Crystal, Space group, Theory, Electron effective mass in the ab plane [m_e]
Mn2 O4 Zr1, P4322, ML-r2SCAN+U, 0.7
P3 Rb1 Zn4, P3m1, ML-r2SCAN+rVV10, 0.20
Sr3InN3, P63/m, ML-r2SCAN meta-GGA, 0.24
Ge3MoO6, R-3, ML-r2SCAN+U, 1.9
F2 Ge7 H42 Mn1 Na14, P-3m1, ML-r2SCAN meta-GGA, 1.3
Y2V2Si3O12, I-42d, ML-r2SCAN+U, 17
B6 O18 Sr7 Zr1, R-3, ML-r2SCAN meta-GGA, 4
Ag1 Al4 Ga1 S8, P-42m, ML-r2SCAN meta-GGA, 0.5
O9 Pa2 Ra3 V1, P-3m1, ML-r2SCAN+U, 10
Fr3LiK2As2, P3m1, ML-r2SCAN+rVV10, 0.18
Ga1 O1 Sb1 Sr1, P63mc, ML-r2SCAN meta-GGA, 0.19
Cs2K2CdSb2, R-3m, ML-r2SCAN+rVV10, 0.3
Al1 Ga3 In4 Li8 Te16, I-4, ML-r2SCAN+rVV10, 0.5
Ag4 Hf1 S4, I-42m, ML-r2SCAN+rVV10, 0.3
As2 Cd1 Na2 Rb2, R-3m, ML-r2SCAN+rVV10, 0.24
Al1 H6 K1 Rb2, P-3m1, ML-r2SCAN meta-GGA, 0.4